Formula & Symmetry & Case & Theory & Remark & Result \\
\hline
AlSiTe3 & P-31m, No. 162 & - & ML-HSE06 with spin-orbit coupling where it matters, averaged at 300 K, over all directions & - & ⟨m_h*⟩ (HSE06) 0.52 m0 \\
Au solute in Al at 650 K & - & - & ML-r²SCAN & - & Gibbs free energy of grain boundary segregation -0.44 eV \\
MgMoO4 & C2/m, No. 12 & Mg-site Li (Li_Mg) & ML-DD-RSH-CAM & further charges may be stable & ε(0/-) − E_v 2.57 eV \\
Er5Si3 on CdSe(000-1) & - & - & ML-r²SCAN & - & areal energy density of the interface -1.58 J/m² \\